Properties predicted by machine learning

tetragonal Sr$_{3}$SiO$_{5}$ (110) on a cubic InSb (111)A substrate was studied in ML-r2SCAN+rVV10 with HSE06 band edges, where its valence offset (film less substrate) equals -2.2 eV. rhombohedral ScAlCO (01-12) on a tetragonal GeO$_{2}$ (100) substrate, lattice match 2 was studied in ML-r2SCAN+rVV10 with HSE06 band edges, where its valence offset (film less substrate) equals 3.9 eV. Within ML-r2SCAN+rVV10 with HSE06 band edges, P42/nmc HfO2(100) on P-4m2 InGaSb2(112) [zincblende (110)], fit 2 is found to have a valence offset (film less substrate) of -4.0 eV. tetragonal Sr$_{2}$TiO$_{4}$ (110) on a rock-salt LiI (100) substrate was studied in ML-r2SCAN+rVV10 with HSE06 band edges, where its valence offset (film less substrate) equals -1.1 eV. cubic GaAs (110) on a rhombohedral Ba$_{3}$As$_{2}$O$_{8}$ (0001) substrate was studied in ML-r2SCAN+rVV10 with HSE06 band edges, where its valence offset (film less substrate) equals 0.6 eV. Within ML-r2SCAN+rVV10 with HSE06 band edges, tetragonal InGaSb$_{2}$ (100) [zincblende (110)] on a rock-salt LuN (100) substrate is found to have a valence offset (film less substrate) of 0.6 eV. Within ML-r2SCAN+rVV10 with HSE06 band edges, wolframite InNbO$_{4}$ (010) on an orthorhombic BaSi$_{2}$O$_{5}$ (100) substrate is found to have a valence offset (film less substrate) of 0.0 eV. Within ML-r2SCAN+rVV10 with HSE06 band edges, rhombohedral Sr$_{2}$NBr (0001) on a monoclinic HfS$_{3}$ (001) substrate is found to have a valence offset (film less substrate) of 0.6 eV. emplectite BiCuS$_{2}$ (001) on a hexagonal WSe$_{2}$ (0001) substrate was studied in ML-r2SCAN+rVV10 with HSE06 band edges, where its valence offset (film less substrate) equals -0.8 eV. tetragonal LaOCl (001) on a tetragonal MgF$_{2}$ (100) substrate, lattice match 2 was studied in ML-r2SCAN+rVV10 with HSE06 band edges, where its valence offset (film less substrate) equals 3.5 eV. tetragonal Ca$_{2}$ZnN$_{2}$ (001) on a cubic Cs$_{2}$PbCl$_{6}$ (100) substrate was studied in ML-r2SCAN+rVV10 with HSE06 band edges, where its valence offset (film less substrate) equals 1.7 eV. monoclinic SrGa$_{4}$O$_{7}$ (100) on a ferroelectric orthorhombic ZrO$_{2}$ (100) substrate, lattice match 3 was studied in ML-r2SCAN+rVV10 with HSE06 band edges, where its valence offset (film less substrate) equals 0.5 eV. rhombohedral Sb$_{2}$Te$_{3}$ (0001) on a cubic CsBr (110) substrate was studied in ML-r2SCAN+rVV10 with HSE06 band edges, where its valence offset (film less substrate) equals 1.6 eV. Within ML-r2SCAN+rVV10 with HSE06 band edges, cubic RbCaF$_{3}$ (100) on a cubic Ge (100) substrate, lattice match 2 is found to have a valence offset (film less substrate) of -5.7 eV. cubic CaTe (100) on a tetragonal AlInP$_{2}$ (001) [zincblende (100)] substrate, lattice match 3 was studied in ML-r2SCAN+rVV10 with HSE06 band edges, where its valence offset (film less substrate) equals -0.1 eV. zinc-blende ZnTe (110) on a tetragonal NiSi$_{3}$P$_{4}$ (100) substrate was studied in ML-r2SCAN+rVV10 with HSE06 band edges, where its valence offset (film less substrate) equals -0.4 eV. cubic InAs (110) on a TiO$_{2}$ (112) [I4$_{1}$/amd] substrate, lattice match 2 was studied in ML-r2SCAN+rVV10 with HSE06 band edges, where its valence offset (film less substrate) equals 3.0 eV. tetragonal ZnGeP$_{2}$ (101) on a rhombohedral Bi$_{2}$Te$_{3}$ (0001) substrate was studied in ML-r2SCAN+rVV10 with HSE06 band edges, where its valence offset (film less substrate) equals 0.2 eV. F-43m InP(110) on Pnna BiTaO4(010) was studied in ML-r2SCAN+rVV10 with HSE06 band edges, where its valence offset (film less substrate) equals 1.8 eV. Within ML-r2SCAN+rVV10 with HSE06 band edges, Fd-3m Lu2Ti2O7(110) on P-4m2 AlGaAs2(112) [zincblende (110)] is found to have a valence offset (film less substrate) of -3.2 eV. Within ML-r2SCAN+rVV10 with HSE06 band edges, perovskite LaLuO$_{3}$ (100) on a cubic BaZrO$_{3}$ (100) substrate is found to have a valence offset (film less substrate) of 0.1 eV. cubic Cs$_{2}$TeCl$_{6}$ (110) on a tetragonal MnF$_{2}$ (100) substrate was studied in ML-r2SCAN+rVV10 with HSE06 band edges, where its valence offset (film less substrate) equals -0.2 eV. Within ML-r2SCAN+rVV10 with HSE06 band edges, PuBr3-type DyCl$_{3}$ (010) on an orthorhombic ScAlO$_{3}$ (001) substrate (remark: 4f levels left out) is found to have a valence offset (film less substrate) of -1.0 eV. Within ML-r2SCAN+rVV10 with HSE06 band edges, chalcopyrite CuAlTe$_{2}$ (110) on a cubic MnSe (100) substrate is found to have a valence offset (film less substrate) of 0.4 eV.